Properties predicted by machine learning for materials that may not exist (not calculations)

TaPO5 [P-4m2] by ML-r²SCAN → estimated band gap 3.74 eV